Properties predicted by machine learning for known or invented materials (not first-principles results):

[ML-r2SCAN+U] SrMnP2O7 (P-1): largest spin moment within a sphere = 4.25 μB
[ML-DFT-HSE06] CaZnO2 (P3m1): refractive index = 1.87